Os2Sb3 [Pbcn], P on Sb's site
functional: ML-r2SCAN with HSE06 band edges
remark: further charges may be stable
ε(0/+1) − Ev: 0.23 eV

CsAs2Se3 [Pnma, no. 62], substitutional F on the Se site
functional: ML-r2SCAN+rVV10 with HSE06 band edges
remark: further charges may be stable
ε(0/+1) − Ev: 1.28 eV

GaCl3 [P4/nmm, no. 129], Ga self-interstitial
functional: ML-r2SCAN with HSE06 band edges
remark: further charges may be stable
ε(0/+1) − Ev: 3.74 eV

BaAgSb [P63/mmc], Sr on Ag's site
functional: ML-HSE06
remark: further charges may be stable
ε(0/+1) − Ev: 0.47 eV

SrWO4 [I41/a], interstitial H
functional: ML-DD-RSH-CAM
remark: further charges may be stable
ε(0/+1) − Ev: 5.31 eV

ordered InAs0.5P0.5 [P-4m2, no. 115], substitutional Si on the As site
functional: ML-HSE06
remark: further charges may be stable
ε(0/+1) − Ev: 0.01 eV

SrCu3O4 [Pm-3n, no. 223], substitutional H on the O site
functional: ML-r2SCAN with HSE06 band edges
remark: further charges may be stable
ε(0/+1) − Ev: 1.47 eV

Zr2WO4(TaO4)2 [Pbcn], interstitial O
functional: ML-r2SCAN with HSE06 band edges
remark: further charges may be stable
ε(0/+1) − Ev: 1.24 eV